A fitted model's guesses for materials that may not exist (not first-principles results).

With ML-DFT (r2SCAN), we obtain for monoclinic Ga3Mg3Zn (space group C2/m) a CIE L* of 85.6. With ML-DFT (r2SCAN), we obtain for tetragonal Ir4MgRhTi2 (space group I-4) an absorptive part ε2 of the complex permittivity for 633 nm light of 33.1.